Predictions of a model fitted to DFT for materials that may not exist.

Crystal, Space group, Case, Theory, Remark, Result
monoclinic C12H18ClNO2, "P21, No. 4", -, ML-r2SCAN+rVV10, -, hole effective mass mp* 11.6 m_e
ScPd/6H-SiC (0001) Schottky junction, -, -, ML-r2SCAN with HSE06 band edges, this method failed a lab check, ΦBn 1.12 eV
Cs2Ba2CuGeF12, P42nm, -, ML-r2SCAN, -, estimated energy gap 1.41 eV
orthorhombic CdO4Se, "Cmcm, No. 63", -, ML-r2SCAN+U+rVV10, -, estimated energy gap 2.68 eV
tetragonal As2CoIrLa2O2, "P-4m2, No. 115", -, ML-r2SCAN, -, shear modulus 47.5 GPa
orthorhombic KO3V, "Pbcm, No. 57", Ta in an interstitial position, "an ML model of the study of a defect (r2SCAN, against HSE06's band edges)", further charges may be stable, "defect formation energy for a midgap Fermi level, minimized over the allowed atomic chemical potentials 1.64 eV"
orthorhombic Ag3Au9Ti3Zr(001), "Pmmn, No. 59", -, ML-r2SCAN, -, surface energy γ 1.11 J/m^2
CrB-type VB (111)/Cd (0001) interface, -, -, ML-r2SCAN+rVV10, this method failed a lab check, interfacial work of separation 1.92 J/m^2
cubic Ga10In7O23(310), "Pm-3m, No. 221", -, ML-RPBE, -, ΔE_H (RPBE) -0.54 eV
bilayer CdAlBi2Se6, -, -, ML-r2SCAN+rVV10, this method failed a lab check, work of adhesion 0.353 J/m^2
rhombohedral Cr3MoPd9Ru2, "R3m, No. 160", -, ML-r2SCAN, -, formation enthalpy -0.03 eV/atom
hexagonal HfTe, "P63/mmc, No. 194", -, ML-r2SCAN, -, estimated energy gap 0.00 eV
Co2Cu3Au4, I4/mmm, -, ML-r2SCAN, -, estimated energy gap 0.00 eV
monoclinic NiO2, "P21/c, No. 14", -, ML-PBEsol+U, without LO-TO splitting, highest-frequency Γ mode without LO–TO splitting 745 cm-1
Hf2Ge3Ga, P3112, (11-20) surface, ML-r2SCAN, -, surface energy γ 1.42 J/m^2
rhombohedral Ba3Mn3Ti9Zn2Zr2, "R-3m, No. 166", -, ML-r2SCAN, -, ωp 1.96 eV
"crystalline Tc3HfN4/amorphous HfO2 stack, interfacial oxygen 4.5 nm⁻²", -, -, ML-r2SCAN, a learned potential made the glass, unrelaxed work of separation 4.10 J/m^2
tetragonal BCu2InO4(100), "I-4, No. 82", -, ML-r2SCAN, -, surface energy γ 0.62 J/m^2
amorphous Zr0.7Si0.3O2 on monolayer MoTe2, -, -, ML-r2SCAN with hybrid band edges, a learned potential made the glass; this method failed a lab check, conduction band offset Ec(Zr0.7Si0.3O2) − Ec(MoTe2) 1.39 eV
tetragonal Gd7Hf3Pd14RhSi14(112), "I4/mmm, No. 139", -, ML-RPBE, -, ΔE_H (RPBE) -0.48 eV
triclinic CsLiO7Se2, "P-1, No. 2", -, ML-DD-r2SCANH with spin-orbit coupling, -, estimated energy gap 8.30 eV
monoclinic AuKP2, "C2/c, No. 15", -, ML-r2SCAN, -, effective mass of electrons 0.36 m_e
tetragonal Zn, "I4/mmm, No. 139", Sn in dilute solid solution, ML-r2SCAN, -, impurity solution energy relative to its pure element 0.80 eV
LaPb3 (100) (Pm-3m)/HfO2 (101) (P42/nmc) interface, -, -, ML-r2SCAN+rVV10, this method failed a lab check, interfacial work of separation 1.08 J/m^2